ZnSiO3(100) contacted by Sr2Nb5O9(001)
functional: ML-r2SCAN+rVV10 with HSE06 band edges
remark: this method failed a lab check
Ec − EF at the interface: 1.08 eV